Estimated by a model fitted to DFT

{"compound": "Na (110) on a rock salt-structured TaN (110) substrate", "method": "estimated r²SCAN+rVV10", "remark": "this method has passed no lab check, and failed one on pairs that react", "work of separation [J/m²]": 1.78}
{"compound": "bcc Ta (110) with a hexagonal YCu₅ (0001) overlayer", "method": "estimated r²SCAN+rVV10", "work of separation [J/m²]": 3.89}